ML estimates for known or invented materials:

titanium(10-10)/monolayer MoSSe (Se side down) contact; ML-r²SCAN+rVV10 with HSE06 band edges (remark: this method failed a lab check); n-type SBH 1.01 eV
LiThAgAs2 [P3m1, trigonal]; ML-r²SCAN and r²SCAN+rVV10; static ε_r 22.4
ZrIrMn3 [Cmmm, orthorhombic]; ML-r²SCAN; formation energy per atom -0.35 eV per atom
BiIn0.75Lu0.25O3/LaScO3 on BiScO3(001); an ML model of a dielectric-dependent hybrid with spin–orbit coupling (remark: this method failed a lab check); ΔE_c (LaScO3 relative to BiIn0.75Lu0.25O3) 1.68 eV
glassy GaGeSiTe (atomic ratio Ga:Ge:Si:Te = 30:11:6:53); ML-r²SCAN+D3 (remark: a learned potential made the glass); predicted band gap E_g excluding band-tail states 1.29 eV
(1 1 -2)-oriented Ti4Ta2N5 surface [C2/m, monoclinic]; ML-r²SCAN; electron work function 2.94 eV
Na2MgPo2 [Ibam, orthorhombic], at 300 K; ML-r²SCAN+rVV10; lattice thermal conductivity without isotope scattering 0.77 W/m-K
Mg2Ga2Po3Se [C2]; ML-r²SCAN (remark: without LO-TO splitting); highest optical phonon frequency at Γ 282 cm^-1
Pt3Sn(111) on MoC(10−11) (tungsten carbide structure); ML-r²SCAN+rVV10 (remark: this method failed a lab check); work of separation 3.58 J m-2
(1 0 0)-oriented Ba2MgIn2As4 surface [C2/m, monoclinic], from the bulk band edges; ML-HSE; VBM depth below vacuum 4.34 eV
PtAu2Sn4 [C2/m, monoclinic]; ML-r²SCAN; ρ(300 K) 15.7 uOhm cm
dinickel silicide/AlGaN2(000-1) Schottky junction; ML-r²SCAN with HSE06 band edges (remark: this method failed a lab check); n-type SBH 1.82 eV
amorphous Hf58La28Al14 oxynitride with 38% N; ML-r²SCAN with HSE06's shift (remark: a learned potential made the glass; this method failed a lab check); predicted band gap energy by the Tauc method 3.53 eV
AlAs0.4375P0.5625/Zn0.3125Mg0.6875S on GaAs(001); ML-HSE06 with spin–orbit coupling (remark: this method failed a lab check); ΔE_v (AlAs0.4375P0.5625 relative to Zn0.3125Mg0.6875S) 1.64 eV
CuZnGaS3 [C2/m, monoclinic]; ML-r²SCAN+rVV10; effective mass of holes 0.88 mₑ
UO2(C2O4)·3H2O [P2_1/c, monoclinic]; ML-r²SCAN+rVV10; modulus of elasticity in shear 13.2 GPa